Estimates for ideal, clean interfaces

## tetragonal Nb₅Si₃(110) deposited on γ-Ni(100)
surrogate r2SCAN+rVV10 results
separation work: 4.6 J/m^2

## tetragonal PtS(101) deposited on tetragonal BaS₃(100)
surrogate r2SCAN+rVV10 results
separation work: 1.5 J/m^2

## D03-ordered Fe₃Al(100) deposited on cubic LaH₂(110)
surrogate r2SCAN+rVV10 results
separation work: 1.8 J/m^2

## orthorhombic HfSi(001) deposited on monoclinic Sr₂Ru₃O₁₀(100)
surrogate r2SCAN+rVV10 results
separation work: 3.6 J/m^2

## Fmmm Rb2P3(111) on P4/nmm BaZrN2(001)
surrogate r2SCAN+rVV10 results
separation work: 0.5 J/m^2

## F-43m NiMnSb(111) on P63/mmc K3P(10-10)
surrogate r2SCAN+rVV10 results
remark: this method failed a lab check: work of separation
separation work: 0.9 J/m^2

## face-centered cubic Au(100) deposited on orthorhombic Cu₂GeTe₃(010)
surrogate r2SCAN+rVV10 results
separation work: 1.1 J/m^2

## cubic BeS(110) deposited on rhombohedral RbTmO₂(10-14)
surrogate r2SCAN+rVV10 results
separation work: 0.7 J/m^2

## hexagonal Hf(10-10) deposited on tetragonal CuGaTe₂(103)
surrogate r2SCAN+rVV10 results
remark: this method failed a lab check: work of separation
separation work: 2.4 J/m^2

## Fm-3m ScAs(100) on P63/mmc Cd(0001)
surrogate r2SCAN+rVV10 results
separation work: 0.8 J/m^2

## Pm-3m YPt3(100) on Pbam Ru5Si3(100)
surrogate r2SCAN+rVV10 results
separation work: 4.2 J/m^2

## antifluorite K₂S(111) deposited on cubic CdF₂(111)
surrogate r2SCAN+rVV10 results
separation work: 0.4 J/m^2

## Pm-3n Nb3Au(100) on Pca21 ZrO2(100)
surrogate r2SCAN+rVV10 results
remark: this method failed a lab check: work of separation
separation work: 2.7 J/m^2

## Fm-3m Au(110) on P-421m BaS3(100)
surrogate r2SCAN+rVV10 results
remark: this method failed a lab check: work of separation
separation work: 0.9 J/m^2

## rhombohedral Ti₈C₅(01-12) deposited on cubic Si(100)
surrogate r2SCAN+rVV10 results
remark: this method failed a lab check: work of separation
separation work: 2.6 J/m^2

## cubic CuI(110) deposited on cubic NaBr(100)
surrogate r2SCAN+rVV10 results
separation work: 0.2 J/m^2